Estimated by a model fitted to DFT

When P63/mmc Ta3AlC2(0001) on P-3m1 Sm2O2S(0001) is calculated with ML-predicted r2SCAN+rVV10 (remark: this method failed a lab check: work of separation), the work of separation is 2.66 J/m2.
We ran ML-predicted r2SCAN+rVV10 on RbDyO2(10-11) [R-3m] with a MgMoO4(110) [C2/m] overlayer and found that its work of separation is 0.58 J/m2.
When Ir(111) on MgF2(100) (rutile structure) is calculated with ML-predicted r2SCAN+rVV10 (remark: this method failed a lab check: a work of adhesion's change between two substrates), the work of separation is 0.44 J/m2.
When MgPSe3(0001) [R-3] with a MgAu(110) [Pm-3m] overlayer is calculated with ML-predicted r2SCAN+rVV10 (remark: this method failed a lab check: work of separation), the work of separation is 0.46 J/m2.
We ran ML-predicted r2SCAN+rVV10 on HfGeO4(001) [I41/a] with a CdUO4(010) [Cmmm] overlayer and found that its work of separation is 0.86 J/m2.
When Sb(0001) [R-3m] with a NiSi(111) [Pnma] overlayer is calculated with ML-predicted r2SCAN+rVV10, the work of separation is 1.44 J/m2.
When the Cu3Au(111)/BeAl2O4(100) (olivine type) interface is calculated with ML-predicted r2SCAN+rVV10 (remark: this method failed a lab check: a work of adhesion's change between two substrates), the work of separation is 1.53 J/m2.
When Pt(111) [Fm-3m] with a PdGa(111) [P213] overlayer is calculated with ML-predicted r2SCAN+rVV10, the work of separation is 3.42 J/m2.
When NiF2(110) [P42/mnm] with a Nb(110) [Im-3m] overlayer is calculated with ML-predicted r2SCAN+rVV10 (remark: this method failed a lab check: work of separation), the work of separation is 1.21 J/m2.
We ran ML-predicted r2SCAN+rVV10 on AgIn5Se8(001) [P-42m] with a BaSrTi2O6(110) [I4mm] [perovskite (100)] overlayer and found that its work of separation is 0.63 J/m2.
We ran ML-predicted r2SCAN+rVV10 on ZnGeO3(0001) [R-3] with an InTe(110) [Fm-3m] overlayer (remark: this method failed a lab check: work of separation) and found that its work of separation is 0.68 J/m2.
We ran ML-predicted r2SCAN+rVV10 on Fm-3m Ac(111) on P41212 Ti5Si4(100) and found that its work of separation is 2.44 J/m2.
When Al(110) [Fm-3m] with a MnPd(001) [P4/mmm] overlayer is calculated with ML-predicted r2SCAN+rVV10, the work of separation is 3.56 J/m2.
We ran ML-predicted r2SCAN+rVV10 on TaB(001) [Cmcm] with a Ta3B2(110) [P4/mbm] overlayer and found that its work of separation is 6.14 J/m2.
When MoSi2(110) [I4/mmm] with an InTe(111) [Fm-3m] overlayer is calculated with ML-predicted r2SCAN+rVV10, the work of separation is 1.69 J/m2.
When Fd-3m Mg2GeO4(110) on Fm-3m Rb2Te(110) is calculated with ML-predicted r2SCAN+rVV10, the work of separation is 1.2 J/m2.
When Ti2AlC(0001) [P63/mmc] with a LiPb(01-12) [R-3m] overlayer is calculated with ML-predicted r2SCAN+rVV10, the work of separation is 2.46 J/m2.
We ran ML-predicted r2SCAN+rVV10 on KMgF3(100) [Pm-3m] with a Pt3Si(11-1) [C2/m] overlayer (remark: this method failed a lab check: work of separation) and found that its work of separation is 0.58 J/m2.
We ran ML-predicted r2SCAN+rVV10 on Cu2ZnSiTe4(001) [I-42m] with a Ti3InN(100) [Pm-3m] overlayer (remark: this method failed a lab check: work of separation) and found that its work of separation is 2.47 J/m2.
When Bi2SiO5(100) [Cmc21] with a SmRh(100) [Pm-3m] overlayer is calculated with ML-predicted r2SCAN+rVV10 (remark: this method failed a lab check: work of separation), the work of separation is 3.14 J/m2.
We ran ML-predicted r2SCAN+rVV10 on Fe4N(100) [Pm-3m] with a Ba3SnO(100) [Pm-3m] overlayer and found that its work of separation is 1.85 J/m2.
When PbI2(0001) [P63mc] [4H polytype] with a Ti2AlC(0001) [P63/mmc] overlayer is calculated with ML-predicted r2SCAN+rVV10 (remark: this method failed a lab check: work of separation), the work of separation is 1.37 J/m2.
We ran ML-predicted r2SCAN+rVV10 on Mg(0001) [P63/mmc] with a TaGe2(10-11) [P6222] overlayer and found that its work of separation is 1.78 J/m2.
When HfIr3(100) [Pm-3m] with a Cr3C2(001) [Pnma] overlayer is calculated with ML-predicted r2SCAN+rVV10, the work of separation is 6.36 J/m2.
When I4/mmm Pt2Si(101) on P63/mmc Ru(0001) is calculated with ML-predicted r2SCAN+rVV10, the work of separation is 3.49 J/m2.
When Fd-3m NdPt2(110) on Fm-3m PbTe(110) is calculated with ML-predicted r2SCAN+rVV10 (remark: this method failed a lab check: work of separation), the work of separation is 1.51 J/m2.
We ran ML-predicted r2SCAN+rVV10 on Pmmn TaNi3(001) on P4/mbm Nb3B2(100) and found that its work of separation is 4.94 J/m2.
We ran ML-predicted r2SCAN+rVV10 on Cmcm TiSi2(021) on P63/m Si3N4(10-10) (remark: this method failed a lab check: work of separation) and found that its work of separation is 1.96 J/m2.
When Pbcn Mo2C(010) on F-43m GaN(110) is calculated with ML-predicted r2SCAN+rVV10 (remark: this method failed a lab check: work of separation), the work of separation is 3.13 J/m2.
When RbAgO(110) [I4/mmm] with a ScGe(001) [Cmcm] overlayer is calculated with ML-predicted r2SCAN+rVV10 (remark: this method failed a lab check: work of separation), the work of separation is 1.32 J/m2.
We ran ML-predicted r2SCAN+rVV10 on Ta2N(0001) [P-31m] with a La10Si8O3(10-10) [P6/mmm] overlayer and found that its work of separation is 3.15 J/m2.
When I4/mcm Pt3Ge(101) on Fm-3m Pd(110) is calculated with ML-predicted r2SCAN+rVV10, the work of separation is 3.38 J/m2.